Predictions of a model fitted to DFT for possibly hypothetical materials (not calculations).

Compound, Functional, Remark, Valence band lineup (film measured from the substrate) [eV]
potassium hexachloroplatinate (111) (Fm-3m) on a sodium tetrafluoroaluminate (010) (Cmcm) substrate, ML-r2SCAN+rVV10 with HSE06 band edges, -, 2.14
P-4m2 CdZnTe2(100) [zincblende (110)] on P-3m1 Mg3Nb6O11(0001), ML-r2SCAN+rVV10 with HSE06 band edges, -, -0.75
boron nitride (110) (F-43m) on a copper gallium oxide (01-12) (R-3m) substrate, ML-r2SCAN+rVV10 with HSE06 band edges, -, -1.34
calcium selenide (100) (Fm-3m) on a ScAlN2(010) (Pmc21) [wurtzite (10-10)] substrate, ML-r2SCAN+rVV10 with HSE06 band edges, -, 0.11
I4mm BaSrTi2O6(110) [perovskite (100)] on I41/amd TbVO4(100), ML-r2SCAN+rVV10 with HSE06 band edges, 4f levels left out, 1.19
BaCu2S2(100) (Pnma) on a zinc tin phosphide (110) (I-42d) substrate, ML-r2SCAN+rVV10 with HSE06 band edges, -, 0.01
"copper(I) chloride (100) (F-43m) on a barium peroxide (001) (I4/mmm) substrate, lattice match 2", ML-r2SCAN+rVV10 with HSE06 band edges, -, 0.98
gallium oxide (01-12) (R-3c) on an indium borate (10-11) (R-3c) substrate, ML-r2SCAN+rVV10 with HSE06 band edges, -, -0.08
cadmium diarsenide (110) (I4122) on a SrBiO3(010) (P21/c) substrate, ML-r2SCAN+rVV10 with HSE06 band edges, -, 0.40
zinc chromite (100) (Fd-3m) on a Ba2NF(10-14) (R-3m) substrate, ML-r2SCAN+rVV10 with HSE06 band edges, -, -1.76
beryllium selenide (110) (F-43m) on a copper indium sulfide (101) (I-42d) substrate, ML-r2SCAN+rVV10 with HSE06 band edges, -, -0.63
rubidium azide (001) (I4/mcm) on a strontium titanate (100) (Pm-3m) substrate, ML-r2SCAN+rVV10 with HSE06 band edges, -, 0.38
R-3m Sb2Te3(0001) on P213 RuSi(110), ML-r2SCAN+rVV10 with HSE06 band edges, -, -0.04
zinc selenide (100) (F-43m) on an indium arsenide (110) (F-43m) substrate, ML-r2SCAN+rVV10 with HSE06 band edges, -, -0.73
tellurium dioxide (101) (P41212) on an indium phosphide (110) (F-43m) substrate, ML-r2SCAN+rVV10 with HSE06 band edges, -, -1.77
strontium oxide (100) (Fm-3m) on a lanthanum oxyselenide (101) (I4/mmm) substrate, ML-r2SCAN+rVV10 with HSE06 band edges, -, -1.24
"lead sulfide (100) (Fm-3m) on a NbRuSb(110) (F-43m) substrate, lattice match 2", ML-r2SCAN+rVV10 with HSE06 band edges, -, -0.17
germanium telluride (110) (Fm-3m) on a nickel chloride (0001) (R-3m) substrate, ML-r2SCAN+rVV10 with HSE06 band edges, -, 3.22
copper tantalum selenide (100) (P-43m) on a zinc germanium phosphide (101) (I-42d) substrate, ML-r2SCAN+rVV10 with HSE06 band edges, -, -0.45
barium magnesium tungstate (110) (Fm-3m) on a hafnium silicate (101) (I41/amd) substrate, ML-r2SCAN+rVV10 with HSE06 band edges, -, 0.51
barium trisulfide (001) (P-421m) on a silica(01-11) (P3221) substrate, ML-r2SCAN+rVV10 with HSE06 band edges, -, 3.25
PrSF(001) (P4/nmm) on a Ba3As2O8(0001) (R-3m) substrate, ML-r2SCAN+rVV10 with HSE06 band edges, 4f levels left out, -0.84
HgCdTe2(100) (P-4m2) [zincblende (110)] on a titanium dioxide (110) (P42/mnm) substrate, ML-r2SCAN+rVV10 with HSE06 band edges, -, 2.71
magnesium tantalate (101) (P42/mnm) on a tellurium trioxide (01-12) (R-3c) substrate, ML-r2SCAN+rVV10 with HSE06 band edges, -, 0.96